Within ML-r2SCAN, intermetallic La₄RhGa [R3m] is found to have a resistivity times mean free path of 34.3 ×10⁻¹⁶ Ω m².